formula; symmetry; theory; remark; result
Mg2CdAs2; P3m1; ML-r2SCAN; -; first-order pressure coefficient of the electronic gap 39 meV/GPa
Ga3Al5; #99; ML-r2SCAN; -; imaginary part of the interband dielectric function at 5 eV 1.1
Na2CeCl6; #148; ML-r2SCAN+rVV10; -; phonon free energy at 200 K -2 meV/atom
Ag2LiP; #63; ML-r2SCAN+rVV10 shifted to the HSE06 gap; -; absorption threshold for vertical transitions at α = 1 μm⁻¹ 0.9 eV
ZrSeMn; #107; ML-r2SCAN; -; Debye temp. 338 K
In3Al; Immm; ML-r2SCAN; -; stiffness coefficient c66 9 GPa
C2/m TaSb2(20-1) on Pnma MoO3(100); -; ML-r2SCAN+rVV10 with HSE06 band edges; this method failed a lab check; Schottky barrier to the valence band 2.9 eV
ZnIn2Te3S; P1; ML-r2SCAN+rVV10; -; phonon free energy at 1000 K -479 meV/atom
L21 Co2FeAl(100)/cubic InSb(110); -; ML-r2SCAN+rVV10 with HSE06 band edges; this method failed a lab check; Schottky barrier to the valence band 0.3 eV
BaNi2Sn2; I4/mmm; ML-r2SCAN; -; average interband ε₂ between 800 and 2500 nm 19
magnesium phosphate-III; -; ML-r2SCAN; -; phonon free energy at 600 K 8 meV/atom
MgNiSi; #11; ML-r2SCAN; -; product of resistivity and mean free path 14 ×10⁻¹⁶ Ω m²